| Compound | Space group | Functional | Remark | Result |
|---|---|---|---|---|
| Mg2Zn3Ga8 | C2/m | ML-DFT-r2SCAN | - | formation energy from the elements 0.00 eV atom⁻¹ |
| AlO(CO3) | Ama2 | ML-DFT-r2SCAN | without LO-TO splitting | maximum zone-center phonon frequency (no LO-TO splitting) 1704 cm⁻¹ |